Machine-learning estimates, not calculations

formula	functional	remark	result
InN (112̄0) [P6₃mc]/Ba₃In₂O₆ (001) [I4/mmm]	surrogate r²SCAN+rVV10	-	interface separation energy 1.9 J/m2
Pt(111) on Ni2Si(101) (Co2Si structure)	surrogate r²SCAN+rVV10	this method has passed no lab check, and failed one on pairs that react	work of interfacial separation per unit area 4.2 J/m2
C (100) [Fd3̄m]/BaTe₂ (112) [I4/mcm]	surrogate r²SCAN+rVV10	-	interface separation energy 1.89 J/m2
Ir₃Si (110) [I4/mcm]/ZrTe₃ (001) [P2₁/m]	surrogate r²SCAN+rVV10	-	interface separation energy 2.04 J/m2
Pbcn W2C(010) on I4/mcm Hf2Ge(112)	surrogate r²SCAN+rVV10	-	interface separation energy 5.32 J/m2
Pm-3m TmAu(100) on Fm-3m NbC(100)	surrogate r²SCAN+rVV10	-	interface separation energy 2.72 J/m2
C2/m CuAl(001) on Fm-3m Rh2P(100)	surrogate r²SCAN+rVV10	-	interface separation energy 5.53 J/m2
NbTe₂ (101̄) [C2/m]/Co₂Si (100) [Pnma]	surrogate r²SCAN+rVV10	-	interface separation energy 2.28 J/m2